Estimates, from a fitted model

# ML-estimated formation enthalpy [eV/atom]; ML-estimated linear thermal expansion coefficient [10⁻⁶ K⁻¹]; ML-estimated coefficient of thermal conductivity [W/(m K)]; ML-estimated volume per atom [Å³]; ML-estimated Debye temperature [kelvins]
Cd$_{0.8}$Y$_{0.2}$O, -1.92 12.7 3.77 13.54 360
RbVO2F2, -2.72 26.9 1.23 15.92 271
OsTe$_3$, -0.21 10.2 5.2 25.2 218
Co$_4$Lu, -0.21 10.9 18.2 13.89 303
GaKS$_4$, -0.85 23.9 1.36 25.2 235
Sb8S9, -0.28 19.8 1.36 25.3 205
Na$_2$Ag$_5$Cl$_6$, -1.01 33.7 0.463 22.2 170
HoKI$_4$, -1.61 29.6 0.56 42.7 111